Predictions of a model fitted to DFT for known or invented materials (not calculations)

At the ML-HSE06 level, NaLi2PS4 (space group I-42m) shows an optical dielectric constant of 3.88.
According to ML-r2SCAN, monoclinic Ba5B4O10F2 (space group C2/c) has an εs of 10.9.